## La$_{4}$ZnSnCl$_{4}$O$_{7}$ [R32]
ML-DFT-r2SCAN results
remark: without LO-TO splitting
top optical phonon: 610 cm-1

## CoTa2N4 [P21]
ML-DFT-HSE06 results
remark: without LO-TO splitting
top optical phonon: 851 cm-1

## AgGaCr$_{4}$S$_{8}$ [P2$_{1}$/c]
ML-DFT-r2SCAN results
remark: without LO-TO splitting
top optical phonon: 403 cm-1

## Y7Cu7AgIr [P-6m2]
ML-DFT-r2SCAN results
remark: without LO-TO splitting
top optical phonon: 200 cm-1

## La$_{2}$AlN$_{3}$ [Imm2]
ML-DFT-r2SCAN results
remark: without LO-TO splitting
top optical phonon: 692 cm-1

## BaV$_{10}$O$_{15}$ [Cmce]
ML-r2SCAN+U results
remark: without LO-TO splitting
top optical phonon: 673 cm-1

## Ca2Ge4PtO12 [Cmc21]
ML-DFT-HSE06 results
remark: without LO-TO splitting
top optical phonon: 883 cm-1

## nickel cobaltite (NiCo$_{2}$O$_{4}$) [I4$_{1}$/amd]
ML-r2SCAN+U results
remark: without LO-TO splitting
top optical phonon: 697 cm-1